formula & space group & case & theory & lattice thermal conductivity in 100 nm grains [W/(m K)] \\
\hline
Ga5Sb3Se3 & Pmm2, #25 & calculated at 300 K & ML-r2SCAN+rVV10 & 3.7 \\
FeCs3S3 & Cmce, #64 & calculated at 300 K & ML-r2SCAN+rVV10 & 0.39 \\
Cu2La2O5 & Pna21, #33 & calculated at 300 K & ML-r2SCAN+U & 2.0 \\
Zn2MgK3N3 & P21, #4 & calculated at 300 K & ML-r2SCAN & 2.1 \\
OsTlAl4Ca6O16 & R3, #146 & calculated at 300 K & ML-r2SCAN & 2.2 \\
BaGd2O4 & Fd-3m & at 300 K & ML-r2SCAN & 4 \\
OsInFe2S6 & P21/c, #14 & calculated at 300 K & ML-r2SCAN & 2.0 \\
cesium tetrathiotungstate (Cs2WS4) & Pnma, #62 & calculated at 300 K & ML-r2SCAN+rVV10 & 0.39 \\